According to ML-r2SCAN, KRaBiO4 (I4mm) (at 300 K) has a phonon frequency below which 90% of the heat is carried of 224 1/cm.

At the ML-r2SCAN level, Ca8O14RhSi2 (C2) (temp. 300 K) shows a phonon frequency below which 90% of the heat is carried of 315 1/cm.